Estimated by a model fitted to DFT

Formula  Method  Remark  Work of separation [J/m²]
P-6m2 ZrTe(10-10) on I-4 ZnGa2Se4(001)  ML-predicted r²SCAN+rVV10  this method failed a lab check: work of separation  0.66
cubic CeO₂(111)/cubic GaP(111)A interface  ML-predicted r²SCAN+rVV10  -  1.44
Ru(0001)–MoB(110) interface  ML-predicted r²SCAN+rVV10  this method has passed no lab check, and failed one on pairs that react  4.7
orthorhombic BaB₂Se₆(001)/half-Heusler TmNiSb(110) interface  ML-predicted r²SCAN+rVV10  -  1.14
L12 CuAu₃(100)/cubic CoSi₂(110) interface  ML-predicted r²SCAN+rVV10  -  2.98
orthorhombic perovskite SrRuO₃(010)/fluorite-type RaF₂(111) interface  ML-predicted r²SCAN+rVV10  this method failed a lab check: work of separation  1.81
I4/mcm Nb5Si3(100) on I41/amd WB(001)  ML-predicted r²SCAN+rVV10  -  4.1
rhombohedral LiPb(01-12)/tetragonal V₈N(100) interface  ML-predicted r²SCAN+rVV10  -  2.45
Mo(110)–NiGe(011) interface  ML-predicted r²SCAN+rVV10  this method has passed no lab check, and failed one on pairs that react  3.43
Pm-3m LaPd3(100) on F-43m YPtSb(100)  ML-predicted r²SCAN+rVV10  this method failed a lab check: work of separation  2.61
Fm-3m ZrB12(110) on Fm-3m LiCl(100)  ML-predicted r²SCAN+rVV10  this method failed a lab check: work of separation  0.63
orthorhombic SrSnO₃(001)/rhombohedral AlF₃(11-20) interface  ML-predicted r²SCAN+rVV10  -  1.55
Zn(0001)–LaInO₃(100) interface  ML-predicted r²SCAN+rVV10  this method failed a lab check: a work of adhesion's change between two substrates  1.06
D03 Fe₃Al(110)/cubic ScPt(110) interface  ML-predicted r²SCAN+rVV10  -  3.16
Im-3m W(110) on Pnma Co2Si(101)  ML-predicted r²SCAN+rVV10  -  5.49
Sc(0001)–B-terminated MgB₂(10−14) interface  ML-predicted r²SCAN+rVV10  this method has passed no lab check, and failed one on pairs that react  2.92
Pm-3m TaIr3(111) on Fddd RuAl2(101)  ML-predicted r²SCAN+rVV10  this method failed a lab check: work of separation  5.01
Os(0001)–TeO₂(101) interface  ML-predicted r²SCAN+rVV10  this method failed a lab check: a work of adhesion's change between two substrates  1.13
chalcopyrite AgAlTe₂(110)/cubic AlSb(110) interface  ML-predicted r²SCAN+rVV10  -  1.13
P63/mmc Mo2GaC(0001) on Fd-3m C(100)  ML-predicted r²SCAN+rVV10  this method failed a lab check: work of separation  5.45
orthorhombic Ru₄Si₃(001)/AlB2-type YSi₂(11-20) interface  ML-predicted r²SCAN+rVV10  -  2.88
P63/mmc Ti2InN(0001) on P6/mmm NbAu2(10-11)  ML-predicted r²SCAN+rVV10  -  4.56
tetragonal TaMoN(001)/cubic NbO(100) interface  ML-predicted r²SCAN+rVV10  -  3.65
cubic TaIr₃(111)/hexagonal Hf(0001) interface  ML-predicted r²SCAN+rVV10  -  5.49
cubic SnTe(110)/cubic ZrO₂(110) interface  ML-predicted r²SCAN+rVV10  -  0.74
Ca(111)–CaSnO₃(001) interface  ML-predicted r²SCAN+rVV10  this method failed a lab check: a work of adhesion's change between two substrates  3.23
fcc Pb(111)/rhombohedral CuAlO₂(01-12) interface  ML-predicted r²SCAN+rVV10  this method failed a lab check: work of separation  0.62
rock-salt ThP(100)/hexagonal InN(10-10) interface  ML-predicted r²SCAN+rVV10  this method failed a lab check: work of separation  1.68
cubic RbI(100)/tetragonal SrCu₂O₂(100) interface  ML-predicted r²SCAN+rVV10  -  0.53
Pm-3n V3Sb(100) on R-3c LaCuO3(01-12)  ML-predicted r²SCAN+rVV10  -  6.41
cubic YB₆(110)/cubic SiGe(110) interface  ML-predicted r²SCAN+rVV10  this method failed a lab check: work of separation  2.79
Fm-3m Co(110) on P21/m ZrTe3(10-1)  ML-predicted r²SCAN+rVV10  -  1.9